Re3Mo in P4/mmm by ML-r2SCAN -> bulk resistivity times mean free path along the axis where the product is largest 6.7 ×10⁻¹⁶ Ω m²